To the reader: each result here is what a machine-learned model estimates the named functional would give, not a calculation or measurement. Some random noise has been added.

For Br on Ge's site next to Te on Ge's site in diamond-cubic Ge (Fd-3m), we find the ML-predicted HSE06 binding energy (neutral defects, positive = bound) to be about 1.37 eV.
The short answer is that the ML-predicted HSE06 binding energy E_b (neutral pair from neutral constituents, isolated defects minus complex) for the Ti(i)-Cr(i) complex in zinc-blende aluminium arsenide (No. 216) is 1.7 eV.
We report the ML-predicted HSE06 complex binding energy (neutral pair from neutral constituents, positive if bound) for a substitutional titanium impurity complexed with the manganese interstitial in diamond (carbon) as 4.0 eV.
For a layer of Nb(110) on a substrate of Ru-terminated RuSi(111) with N impurities at 2.6e14 cm⁻² sandwiched between them (remark: not checked against measurements), we find the ML-predicted r²SCAN relaxed work of adhesion to be 3.6 J m-2.
Within the ML-predicted r²SCAN approximation, the relaxed interfacial work of separation for TiN(001) bonded to SrF2(110) with 9.2 atoms/nm² of S in between (remark: not checked against measurements) takes the value about 0.13 J m-2.
Evaluating the film-substrate work of separation (including relaxation, with the impurity remaining on the surface where it is more stable) for Ta(110) deposited over Cl at a coverage of 0.20 ML on YAlO3(100) (remark: not checked against measurements) with ML-predicted r²SCAN gives about 0.71 J m-2.
Our ML-predicted HSE06 estimate of the binding energy E$_b$ for neutral pair from neutral constituents (> 0 is attractive) for the Ag–Mn complex (Ag$_{i}$–Mn$_{i}$) in ceria (cerium dioxide) is about 0.9 eV.
The ML-predicted r²SCAN prediction for the minimum segregation energy (interface minus semiconductor interior, at the most favourable site) of CuSe2 on Ge(111) with an interstitial Ni atom at the interface (remark: an idealized interface) is -0.9 eV.
The entry for RuO2(110) coated with Ni(001), with C at a dose of 8.9e14 cm^-2 at the boundary (remark: this method has passed no lab check, and failed one on pairs that react) records the ML-predicted r2SCAN+rVV10 work of separation (relaxed separated slabs minus the joined interface, per unit area, with the impurity on its preferred side) as 2.3 J m-2.
For reference, the ML-predicted HSE06 pair binding energy for neutral defects (> 0 is attractive) for interstitial Cr next to interstitial Zn in diamond-cubic Ge (Fd-3m) is about 0.89 eV.
For LaAlO3(10-10) covered first with an amount of S equivalent to 0.79 ML and then with Rh(111) (remark: not checked against measurements), the work of separation (relaxed separated slabs minus the joined interface, per unit area, with the impurity on its preferred side) expected from ML-predicted r²SCAN is 0.3 J m-2.
Based on ML-predicted r²SCAN, the work of separation after relaxation for the Ta(110)/N-terminated Ta2N(11-21) interface with 3.9 atoms/nm² of O (remark: not checked against measurements) is estimated at 2.53 J m-2.
Method: ML-predicted r²SCAN; property: work of separation (relaxed, with the impurity staying on whichever surface gives the lower energy); structure: Os(0001) on B-terminated NbB2(0001) with 12.0 atoms/nm² of H trapped beneath the film (remark: not checked against measurements); value: 1.04 J m-2.
For Al(111) bonded to MoSi2(101) with B at 0.92 monolayer coverage in between (remark: this method has passed no lab check, and failed one on pairs that react), we find the ML-predicted r2SCAN+rVV10 relaxed separation work (lower of the values for leaving the impurity on the film or on the substrate) to be about 2.1 J m-2.
For interstitial B at the Ge(110) face beneath a layer of Ni2Si (remark: an idealized interface), the bulk-to-interface segregation energy at the ML-predicted r²SCAN level of theory is -2.8 eV.
